orthorhombic HgCoP (No. 62) by ML-r2SCAN -> resistivity at 300 K 45.3 μΩ cm
In7Ge3 (I-4m2) by ML-r2SCAN -> resistivity at 300 K 43.8 μΩ cm
trigonal MgNb2N3 (No. 164) by ML-r2SCAN -> resistivity at 300 K 92 μΩ cm
orthorhombic ScZr2Ge3 (No. 63) by ML-PBEsol with spin–orbit coupling -> resistivity at 300 K 36.5 μΩ cm
Y2GaAl2 (Fd-3m) by ML-r2SCAN -> resistivity at 300 K 58 μΩ cm
hexagonal Ti3W10C13 (No. 174) by ML-r2SCAN -> resistivity at 300 K 30.1 μΩ cm
tetragonal Ti2NbSi2 (No. 127) by ML-r2SCAN -> resistivity at 300 K 17.5 μΩ cm
Lu2SiC (P63/mmc) by ML-PBEsol -> resistivity at 300 K 33.3 μΩ cm
rhombohedral Sc3Fe2Si12Ru2 (No. 166) by ML-PBEsol -> resistivity at 300 K 58 μΩ cm
La2CaSi2N2 (P21/m) by ML-r2SCAN -> resistivity at 300 K 67 μΩ cm
tetragonal ScIr2Ga (No. 123) by ML-PBEsol with spin–orbit coupling -> resistivity at 300 K 12.3 μΩ cm
tetragonal Ca2ZrGe2 (No. 127) by ML-r2SCAN -> resistivity at 300 K 78 μΩ cm
rhombohedral Zr2CdC (No. 166) by ML-r2SCAN -> resistivity at 300 K 27.2 μΩ cm
Ca2Mg2Fe6Zn9 (R-3m) by ML-PBEsol -> resistivity at 300 K 41.6 μΩ cm
trigonal MgTi2SbAsAu (No. 156) by ML-r2SCAN -> resistivity at 300 K 104 μΩ cm
cubic Li3Al (No. 225) by ML-PBEsol -> resistivity at 300 K 12.2 μΩ cm
YRh2Sb2 (I4/mmm) by ML-r2SCAN -> resistivity at 300 K 49 μΩ cm
monoclinic CaLa31Y5CuPb3 (No. 8) by ML-PBEsol with spin–orbit coupling -> resistivity at 300 K 242 μΩ cm
La6Zn2C (P21/c) by ML-r2SCAN -> resistivity at 300 K 322 μΩ cm
hexagonal ScIr8Rh7Se24 (No. 191) by ML-r2SCAN -> resistivity at 300 K 159 μΩ cm
tetragonal Tb2MgSn2 (No. 127) by ML-r2SCAN -> resistivity at 300 K 38.1 μΩ cm
monoclinic TlAg2Pd (No. 12) by ML-PBEsol with spin–orbit coupling -> resistivity at 300 K 9.1 μΩ cm
rhombohedral Dy2B2C (No. 166) by ML-PBEsol -> resistivity at 300 K 23.6 μΩ cm
orthorhombic Mg15MnNi5Sn6 (No. 65) by ML-PBEsol -> resistivity at 300 K 41.5 μΩ cm
trigonal Pt2AuSe3 (No. 164) by ML-r2SCAN -> resistivity at 300 K 50 μΩ cm
tetragonal LaIr2GaP (No. 129) by ML-PBEsol -> resistivity at 300 K 62 μΩ cm
orthorhombic GaSn (No. 62) by ML-r2SCAN -> resistivity at 300 K 15.2 μΩ cm
trigonal IrTeSe (No. 156) by ML-r2SCAN -> resistivity at 300 K 54 μΩ cm
trigonal TiHf2C3 (No. 164) by ML-PBEsol -> resistivity at 300 K 12.4 μΩ cm
Ti3PtN (I4/mcm) by ML-r2SCAN -> resistivity at 300 K 41.3 μΩ cm
orthorhombic Y5Mg12Al2Co6 (No. 38) by ML-r2SCAN -> resistivity at 300 K 81 μΩ cm
orthorhombic Mg7Zn2SnPt18 (No. 51) by ML-r2SCAN -> resistivity at 300 K 20.2 μΩ cm